{"compound": "Sr6ScAl(BO3)6", "space_group": "R-3", "method": "ML-HSE06 hybrid DFT", "predicted band gap [eV]": 7.0}
{"compound": "AuAs2", "space_group": "Pnnm", "method": "ML-HSE06 hybrid DFT", "predicted band gap [eV]": 0.0}
{"compound": "ZrRuSe", "space_group": "F-43m", "method": "ML-HSE06 hybrid DFT", "predicted band gap [eV]": 1.0}
{"compound": "Ca4Sb2O9", "space_group": "C2/m", "method": "ML-GW (G0W0@r2SCAN)", "predicted band gap [eV]": 5.2}
{"compound": "C10H9ClN4OSn", "space_group": "P-1", "method": "ML-HSE06 hybrid DFT", "predicted band gap [eV]": 3.0}
{"compound": "Cr3TaO7", "space_group": "P-1", "method": "ML-HSE06+D3", "predicted band gap [eV]": 3.6}
{"compound": "YVIrAl2", "space_group": "I-4m2", "method": "ML-HSE06 hybrid DFT", "predicted band gap [eV]": 0.0}
{"compound": "HfZr2C6O18", "space_group": "P42/nmc", "method": "ML-HSE06 hybrid DFT", "predicted band gap [eV]": 5.6}
{"compound": "VZn3Ni8Sn4", "space_group": "Pmn21", "method": "ML-HSE06 hybrid DFT", "predicted band gap [eV]": 0.0}
{"compound": "Sr3Al2As4", "space_group": "C2/c", "method": "ML-HSE06 hybrid DFT", "predicted band gap [eV]": 1.8}
{"compound": "K2CuVS4", "space_group": "Fddd", "method": "ML-HSE06 hybrid DFT", "predicted band gap [eV]": 2.2}
{"compound": "YOF", "space_group": "R-3m", "method": "ML-HSE06 hybrid DFT", "predicted band gap [eV]": 6.7}
{"compound": "Ca2ZrTi2Os5Ir5Al5", "space_group": "C2", "method": "ML-HSE06 hybrid DFT", "predicted band gap [eV]": 0.2}
{"compound": "Bi17O21N3", "space_group": "C2", "method": "ML-HSE06 hybrid DFT", "predicted band gap [eV]": 2.8}
{"compound": "ZnBe3Te4", "space_group": "C2/c", "method": "ML-HSE06 hybrid DFT", "predicted band gap [eV]": 2.6}
{"compound": "Al3FeCu4As8Br8", "space_group": "P-1", "method": "ML-HSE06 hybrid DFT", "predicted band gap [eV]": 1.5}
{"compound": "Y2RuRh", "space_group": "Fm-3m", "method": "ML-HSE06 hybrid DFT", "predicted band gap [eV]": 0.0}
{"compound": "CsAsSe2", "space_group": "P-1", "method": "ML-DD-RSH-CAM with spin-orbit coupling", "predicted band gap [eV]": 2.9}
{"compound": "LiCd2AlTe4", "space_group": "Pc", "method": "ML-HSE06 with spin-orbit coupling", "predicted band gap [eV]": 2.2}
{"compound": "K3Ba2NpIn6S9", "space_group": "Pm", "method": "ML-HSE06 hybrid DFT", "predicted band gap [eV]": 1.3}
{"compound": "In2HfO5", "space_group": "Pnma", "method": "ML-HSE06 hybrid DFT", "predicted band gap [eV]": 3.2}
{"compound": "NdCoB5O10", "space_group": "P21/c", "method": "ML-HSE06 hybrid DFT", "remark": "4f levels left out", "predicted band gap [eV]": 5.0}
{"compound": "Li8ZrO6", "space_group": "R-3", "method": "ML-HSE06 hybrid DFT", "predicted band gap [eV]": 6.4}
{"compound": "KBaBAs2O8", "space_group": "C2/m", "method": "ML-G0W0 with spin-orbit coupling", "predicted band gap [eV]": 7.5}